Surrogate-model predictions

## MnPd(101) [P4/mmm]/FePt(101) [P4/mmm]
ML-r2SCAN+rVV10 results
W_sep: 3.29 J m-2

## Fd-3m LuRh2(100) on I-42d CaGeN2(110)
ML-r2SCAN+rVV10 results
remark: this method failed a lab check: work of separation
W_sep: 2.78 J m-2

## R-3c Ni3C(11-23) on P6/mmm YSi2(11-20)
ML-r2SCAN+rVV10 results
W_sep: 3.23 J m-2

## CaZrO3(001) covered by Al3Sc(111)
ML-r2SCAN+rVV10 results
remark: this method failed a lab check: a work of adhesion's change between two substrates
W_sep: 1.29 J m-2

## ZnSe(110) [F-43m]/AlF3(11-20) [R-3c]
ML-r2SCAN+rVV10 results
W_sep: 0.51 J m-2

## ScPt(110) [Pm-3m]/Co2FeAl(110) [Fm-3m]
ML-r2SCAN+rVV10 results
W_sep: 3.5 J m-2

## CrO2(100) [P42/mnm]/Pd2B(101) [Pnnm]
ML-r2SCAN+rVV10 results
W_sep: 1.45 J m-2

## polar orthorhombic hafnia-type ZrO2(100) covered by Ce(001)
ML-r2SCAN+rVV10 results
remark: this method failed a lab check: a work of adhesion's change between two substrates
W_sep: 2.16 J m-2

## Au(100) [Fm-3m]/TiSb2(101) [I4/mcm]
ML-r2SCAN+rVV10 results
W_sep: 2.07 J m-2

## W2C(101) [Pbcn]/PtTe(0001) [R-3m]
ML-r2SCAN+rVV10 results
W_sep: 2.28 J m-2

## Tl(0001) on Ni2B(112) (CuAl2 structure)
ML-r2SCAN+rVV10 results
remark: this method has passed no lab check, and failed one on pairs that react
W_sep: 2.02 J m-2

## Ca(110) [Fm-3m]/BaTi2O5(10-1) [C2]
ML-r2SCAN+rVV10 results
remark: this method failed a lab check: work of separation
W_sep: 2.34 J m-2